## CdCo₃Mg₆ (No. 11)
ML-DFT (r2SCAN) results
resistivity–mean free path product along the best axis: 22.2 ×10⁻¹⁶ Ω m²

## Y₃NdB₄Te₆S₆ (No. 123)
ML-DFT (r2SCAN) results
shear wave velocity: 2.28 km/s

## Ag₁₁Ni₉Zn₈ (No. 59)
ML-DFT (r2SCAN) results
absolute DOS spin polarization at E_F: 3.7 %

## Hf6AuSi (Pm-3)
ML-DFT (r2SCAN) results
interband ε_2 at 1.5 eV: 43.8